ML-r2SCAN+rVV10 predicts that R-3m CuFeO2(01-12) on P42/mnm MgF2(100) (remark: this method failed a lab check) has a work of separation W_sep of 0.86 J m⁻².
ML-r2SCAN+rVV10 gives Pnma Ca2SiO4(010) covered by R-3m RbLuS2(0001) (remark: this method failed a lab check) a work of separation W_sep of 0.62 J m⁻².
ML-r2SCAN+rVV10 predicts that Imma Zn2SnO4(001) [spinel (100)] covered by Pmn21 Cu2HgSiS4(110) (remark: this method failed a lab check) has a work of separation W_sep of 0.76 J m⁻².
ML-r2SCAN+rVV10 gives Pm-3m SrTl(110) covered by Pmmn Cu3Al(100) (remark: this method failed a lab check) a work of separation W_sep of 1.84 J m⁻².
ML-r2SCAN+rVV10 predicts that Pm-3m Sr3SnO(110) on R-3m Tl2O(0001) (remark: this method failed a lab check) has a work of separation W_sep of 0.64 J m⁻².
ML-r2SCAN+rVV10 predicts that Pm-3m YAg(111) covered by Fm-3m NaF(100) (remark: this method failed a lab check) has a work of separation W_sep of 0.74 J m⁻².
ML-r2SCAN+rVV10 predicts that P63/mmc Ru(10-10) covered by P63/mmc Sr(10-11), coincidence cell 3 (remark: this method failed a lab check) has a work of separation W_sep of 2.59 J m⁻².
ML-r2SCAN+rVV10 gives F-43m YPtSb(110) on Pnma Ca2Ge(001) (remark: this method failed a lab check) a work of separation W_sep of 1.60 J m⁻².
ML-r2SCAN+rVV10 predicts that Pa-3 MgTe2(100) on P-3m1 BaMg2P2(0001) (remark: this method failed a lab check) has a work of separation W_sep of 0.56 J m⁻².
ML-r2SCAN+rVV10 gives Fm-3m KH(100) covered by Fm-3m NaI(100) (remark: this method failed a lab check) a work of separation W_sep of 0.23 J m⁻².
ML-r2SCAN+rVV10 predicts that I4/mmm K2MgH4(001) covered by Fm-3m Co2FeAl(100) (remark: this method failed a lab check) has a work of separation W_sep of 0.80 J m⁻².
ML-r2SCAN+rVV10 gives R-3m KLaO2(10-14) on Pm-3m Sr3SnO(110), fit 3 (remark: this method failed a lab check) a work of separation W_sep of 0.59 J m⁻².
ML-r2SCAN+rVV10 predicts that Cmc21 Si2N2O(010) covered by Cmcm Al2TiO5(010) (remark: this method failed a lab check) has a work of separation W_sep of 2.13 J m⁻².
ML-r2SCAN+rVV10 predicts that Pmn21 Cu2HgSiS4(010) covered by Pm-3m Cu3Au(100) (remark: this method failed a lab check) has a work of separation W_sep of 1.40 J m⁻².
ML-r2SCAN+rVV10 gives C2/m Sr2Ru3O10(10-1) on Fd-3m La2Hf2O7(110) (remark: this method failed a lab check) a work of separation W_sep of 1.01 J m⁻².
ML-r2SCAN+rVV10 predicts that Pm-3m Ca3BiN(110) on P4/mmm K2PdCl4(001) (remark: this method failed a lab check) has a work of separation W_sep of 1.02 J m⁻².
ML-r2SCAN+rVV10 predicts that P63mc CdSe(10-10) covered by I41/a CaMoO4(001) (remark: this method failed a lab check) has a work of separation W_sep of 0.38 J m⁻².
ML-r2SCAN+rVV10 predicts that Fm-3m Al(110) on Fm-3m TaC(100) (remark: this method failed a lab check) has a work of separation W_sep of 1.71 J m⁻².
ML-r2SCAN+rVV10 predicts that F-43m ZnTe(110) covered by R-3m KPrO2(10-14) (remark: this method failed a lab check) has a work of separation W_sep of 0.45 J m⁻².
ML-r2SCAN+rVV10 gives Fm-3m CaS(100) covered by P4/mmm MnIr(112) (remark: this method failed a lab check) a work of separation W_sep of 1.56 J m⁻².
ML-r2SCAN+rVV10 predicts that R-3c LaAlO3(01-12) on P41212 MgAs4(100) (remark: this method failed a lab check) has a work of separation W_sep of 1.25 J m⁻².
ML-r2SCAN+rVV10 predicts that Fm-3m Na2Te(111) covered by P63/mmc YSF(10-10) (remark: this method failed a lab check) has a work of separation W_sep of 0.33 J m⁻².
ML-r2SCAN+rVV10 predicts that I41/amd GdVO4(100) on I4/mcm Nb5Si3(101) (remark: this method failed a lab check) has a work of separation W_sep of 1.86 J m⁻².
ML-r2SCAN+rVV10 predicts that Pnma SnS(100) on Fm-3m PbS(100) (remark: this method failed a lab check) has a work of separation W_sep of 0.46 J m⁻².